Task: estimate the ML-r2SCAN+rVV10 result for C2H11N2O4P (space group No. 14).
Answer: hole mass 13.4 m0

Q: What does ML-r²SCAN give for ordered In0.25Ga0.75N (space group No. 26)?
A: The hole mass is 1.26 m0.

Q: What does ML-r2SCAN+rVV10 give for C32H34B2N4Sr4 (space group No. 2)?
A: The hole mass is 7.3 m0.

Task: estimate the ML-r2SCAN+U result for Rh7Fe3O15 (space group No. 12).
Answer: hole mass 5.9 m0